Estimates, from a fitted model

# ML-estimated total thermal conductivity [W/(m K)]
Ca2BS3I is 1.50
HfGe2O6 is 9.3
FH4H2AsS4 (space group I-42d) is 1.12
TiFeGe is 5.5
LaYZr2O7 is 1.57
Gd2InAgS5 is 1.04
W0.99Ta0.01S2 is 104
KFe(ReO3)2 is 4.20
CuCr1.64Ge0.36S4 is 1.83
Co2GeO5 (space group P-1) is 8.0
CsGd(SeO4)2 (space group C2/c) is 1.91
B2CoO4 (space group No. 227) is 10.6
MoFeN is 11.6
TiCoP is 11.1
Li7FeBBr3O5 is 2.25
CrCuTe2 is 1.37
NiBi2Se4 is 0.97
Ce3Co4Si8C2 is 7.7
Ca0.0723Al0.36Fe2.3377O4 is 7.1
Ti3In4Ni3 is 4.03
TlAg7Sn3Se10 is 0.224
BiAsO3 is 1.26
Cs3Bi2I6Br3 is 0.201
Eu5Al2Sb6 is 1.25
LiY0.27Lu0.73F4 is 3.83
HgCdTeCl is 0.56
Ca4Sm3ErO10 is 1.49
Dy2RbSbS5 is 1.06
Zr1.007S0.6O1.4 is 6.8
CoIrTeO is 15.7
Cr2Se0.3S2.7 (space group No. 167) is 3.05
YAgP2 is 18.6